ML-DFT-HSE06 gives melt-quenched amorphous Te₀.₄₅Ta₀.₃₁La₀.₂₄Ox (remark: a learned potential made the glass) an estimated gap with tail states of 4.04 eV.
ML-DFT-r2SCAN predicts that Hf₃Mn₄P₄ in No. 71 has a formation energy of -0.88 eV per atom.
ML-DFT-r2SCAN gives AgZn₂WO₆ in No. 1 (remark: without LO-TO splitting) a highest zone-center phonon frequency of 814 cm⁻¹.
ML-r2SCAN+U predicts that Na2Mg(SO4)2 in C2/c has a bulk modulus of 55 GPa.
ML-DFT-r2SCAN predicts that BaPtZn₄ in No. 82 has an estimated band gap of 0.00 eV.
ML-DFT-r2SCAN gives Cd₃CaS₄ in No. 215 an electronic permittivity of 4.75.
ML-HSE06 + SOC gives In₀.₈₇₅Al₀.₁₂₅As₀.₁₈₇₅P₀.₈₁₂₅/AlGaAs (Al content 12.5%), strained to AlAs₀.₈₇₅Sb₀.₁₂₅ (001) (remark: this method failed a lab check) a hole barrier from the first layer into the second of -0.29 eV.
ML-r2SCAN+rVV10 predicts that AlGaN₂(100) [wurtzite (11-20)] covered by TaN(10-11) (P-6m2), fit 3 (remark: this method failed a lab check) has a work of separation of 3.44 J/m².
ML-HSE06 + SOC predicts that InP/InAsP (P content 56.25%), strained to In₀.₇₅Al₀.₂₅As (110) (remark: this method failed a lab check) has a hole barrier from the first layer into the second of -0.17 eV.
ML-r2SCAN+rVV10 predicts that SiC₂N₄(110) covered by TiAl(001) (remark: this method failed a lab check) has a work of separation of 2.17 J/m².
ML-DFT-r2SCAN gives Mn3Mo on amorphous ZrO2 (remark: a learned potential made the glass) a unrelaxed work of separation of 2.94 J/m².
ML-r2SCAN+rVV10 gives amorphous Co90H6Te4 at 2.998 g/cm³ (remark: a learned potential made the glass) a formation energy of 0.36 eV/atom.